Surrogate-model predictions

V2B3(010) on copper gallium oxide (01-12) / ML-estimated r2SCAN+rVV10 (remark: this method failed a lab check: work of separation) / W_sep 2.42 J/m2
palladium(110) on copper gallium oxide (01-12) / ML-estimated r2SCAN+rVV10 (remark: this method failed a lab check: work of separation) / W_sep 1.65 J/m2
P6/mmm HfB2(0001) on Fm-3m Li2O(111) / ML-estimated r2SCAN+rVV10 (remark: this method failed a lab check: work of separation) / W_sep 1.79 J/m2
tin(100) coating on zinc blende-type silicon carbide (110) / ML-estimated r2SCAN+rVV10 (remark: this method failed its lab check) / W_sep 1.83 J/m2
Pm-3m KZnF3(100) on Immm RbO(011) / ML-estimated r2SCAN+rVV10 / W_sep 0.39 J/m2
pentatungsten trisilicide (110) on FeAl6(111) / ML-estimated r2SCAN+rVV10 / W_sep 3.39 J/m2
Fm-3m Pd(110) on P63/mmc AgCoO2(0001) / ML-estimated r2SCAN+rVV10 (remark: this method failed a lab check: work of separation) / W_sep 2.81 J/m2
InGaAs2(001) [zincblende (100)] on lanthanum fluorosulfide (001) / ML-estimated r2SCAN+rVV10 / W_sep 0.93 J/m2